Calculated results with some random noise added

According to approximate DFT-HSE06, C on O's site next to Ta on Hf's site in monoclinic HfO2 [P21/c] (remark: the host may rearrange around C_O–Ta_Hf(+5); C_O–Ta_Hf(+5) may not be converged) has a binding energy (energy cost of separating the pair) for C(O)[+4] + Ta(Hf)[+1] → (C(O)–Ta(Hf))[+5] of -0.96 eV.
At the approximate DFT-HSE06 level, an oxygen–titanium defect pair (O(C)–Ti(Si)) in 4H-SiC [P6_3mc] shows a binding energy (energy cost of separating the pair) for O(C)[0] + Ti(Si)[0] → (O(C)–Ti(Si))[0] of 1.67 eV.